Properties predicted by machine learning for possibly hypothetical materials (not calculations)

At the ML-r2SCAN+rVV10 with HSE06 band edges level, Pnma MoO3(100) on R-3 Zn2SiO4(21-31) shows a valence offset (film less substrate) of -1.75 eV.
According to ML-r2SCAN+rVV10 with HSE06 band edges, Nb2O5(111) deposited on Nd3NbTe7(110) (Cmcm) (remark: 4f levels left out) has a valence offset (film less substrate) of -3.57 eV.
At the ML-r2SCAN+rVV10 with HSE06 band edges level, NiCl2(0001) deposited on CaHCl(001) shows a valence offset (film less substrate) of -0.94 eV.
At the ML-r2SCAN+rVV10 with HSE06 band edges level, SiC2N4(100) deposited on monoclinic ZrO2(110) shows a valence offset (film less substrate) of 0.64 eV.
According to ML-r2SCAN+rVV10 with HSE06 band edges, F-43m GaSb(110) on Pnnm RuSb2(010), fit 2 has a valence offset (film less substrate) of 0.51 eV.
At the ML-r2SCAN+rVV10 with HSE06 band edges level, Fm-3m SrO(100) on P42/mnm TiO2(110) shows a valence offset (film less substrate) of 2.05 eV.
According to ML-r2SCAN+rVV10 with HSE06 band edges, La2O2Te(103) deposited on MnTiO3(0001) has a valence offset (film less substrate) of 1.62 eV.
According to ML-r2SCAN+rVV10 with HSE06 band edges, CsS(011) deposited on BaSnO3(100) has a valence offset (film less substrate) of 1.84 eV.
At the ML-r2SCAN+rVV10 with HSE06 band edges level, AlGaN2(100) [wurtzite (11-20)] deposited on AlInN2(110) [wurtzite (10-10)], lattice match 2 shows a valence offset (film less substrate) of -0.15 eV.
At the ML-r2SCAN+rVV10 with HSE06 band edges level, SiB3(010) deposited on CaSe(100) shows a valence offset (film less substrate) of 0.62 eV.
According to ML-r2SCAN+rVV10 with HSE06 band edges, BeTe(110) deposited on BaSrTi2O6(100) [perovskite (110)] has a valence offset (film less substrate) of 3.16 eV.
At the ML-r2SCAN+rVV10 with HSE06 band edges level, CeO2(110) deposited on InSe(0001) (P-6m2) shows a valence offset (film less substrate) of -0.53 eV.
At the ML-r2SCAN+rVV10 with HSE06 band edges level, hexagonal Si3N4(0001) deposited on GeSb2Te4(0001) shows a valence offset (film less substrate) of -1.00 eV.
According to ML-r2SCAN+rVV10 with HSE06 band edges, KF(100) deposited on Sc2O3(100) has a valence offset (film less substrate) of -2.61 eV.
At the ML-r2SCAN+rVV10 with HSE06 band edges level, I41/a SrWO4(001) on P4/nmm Bi2OS2(001) shows a valence offset (film less substrate) of -2.86 eV.
According to ML-r2SCAN+rVV10 with HSE06 band edges, Bi2GeO5(110) deposited on Bi2SiO5(110) has a valence offset (film less substrate) of -0.09 eV.
According to ML-r2SCAN+rVV10 with HSE06 band edges, BaZrO3(100) deposited on TlInSe2(110) has a valence offset (film less substrate) of -2.01 eV.
At the ML-r2SCAN+rVV10 with HSE06 band edges level, CaO2H2(0001) deposited on ZnTe(111)B shows a valence offset (film less substrate) of -3.15 eV.
At the ML-r2SCAN+rVV10 with HSE06 band edges level, MgMoN2(10-10) deposited on Ta2O5(100) shows a valence offset (film less substrate) of 4.58 eV.
According to ML-r2SCAN+rVV10 with HSE06 band edges, Li2Te(111) deposited on CuAlS2(110) has a valence offset (film less substrate) of 0.38 eV.
According to ML-r2SCAN+rVV10 with HSE06 band edges, Fm-3m LiI(100) on P-4m2 AlGaAs2(100) [zincblende (110)] has a valence offset (film less substrate) of -1.71 eV.
At the ML-r2SCAN+rVV10 with HSE06 band edges level, BaTiSi3O9(11-20) deposited on GeSe2(100) (Ibam) shows a valence offset (film less substrate) of -2.54 eV.
At the ML-r2SCAN+rVV10 with HSE06 band edges level, SrV2O6(100) deposited on CaF2(110), lattice match 2 shows a valence offset (film less substrate) of -1.09 eV.
At the ML-r2SCAN+rVV10 with HSE06 band edges level, I41/amd LuPO4(110) on F-43m GaAs(110) shows a valence offset (film less substrate) of -4.22 eV.
According to ML-r2SCAN+rVV10 with HSE06 band edges, NaBr(100) deposited on Bi2Te3(0001) has a valence offset (film less substrate) of -1.56 eV.
According to ML-r2SCAN+rVV10 with HSE06 band edges, MgO(100) deposited on InCoS2(100) (Pnma) has a valence offset (film less substrate) of -0.64 eV.
At the ML-r2SCAN+rVV10 with HSE06 band edges level, SrBiO3(010) deposited on Si(110) shows a valence offset (film less substrate) of -0.60 eV.
According to ML-r2SCAN+rVV10 with HSE06 band edges, MoO3(100) deposited on cubic ZnS(100) has a valence offset (film less substrate) of -2.34 eV.
According to ML-r2SCAN+rVV10 with HSE06 band edges, KLaS2(10-14) deposited on K2HgO2(001) has a valence offset (film less substrate) of 1.17 eV.
At the ML-r2SCAN+rVV10 with HSE06 band edges level, hexagonal MoTe2(0001) deposited on ZnAl2O4(111) shows a valence offset (film less substrate) of 0.59 eV.
At the ML-r2SCAN+rVV10 with HSE06 band edges level, P-3m1 MgI2(0001) on Pm-3m SrTiO3(100) shows a valence offset (film less substrate) of 0.10 eV.
According to ML-r2SCAN+rVV10 with HSE06 band edges, MgPSe3(0001) deposited on Th2N2Te(103) has a valence offset (film less substrate) of -2.24 eV.